Estimates, from a fitted model

# ML-estimated index of refraction; ML-estimated heat of formation [eV per atom]; ML-estimated band-gap energy [eV]; ML-estimated Young's modulus [gigapascals]; ML-estimated Debye temperature [kelvin]
RbCaH6N3: 1.62, -0.49, 3.64, 39, 344
K3La2AgCl4O9: 1.63, -1.84, 4.13, 37, 244
O2H8TeBr6 [Fm-3m]: 1.88, -0.64, 2.82, 14, 160
KLiSeO4 [P3m1]: 1.52, -1.65, 5.33, 38, 310
KNbO2F2: 1.76, -3.05, 4.01, 78, 342
Si2H7N: 1.63, -0.13, 6.27, 16, 301
AlV3O9: 2.01, -2.52, 2.58, 80, 447
Ba4Al2H2Br14O25: 1.84, -1.06, 3.57, 34, 201